A fitted model's guesses for materials that may not exist (not first-principles results)

Ga16BiAs15 in P3m1
functional: ML-HSEsol
estimated E_gap: 0.76 eV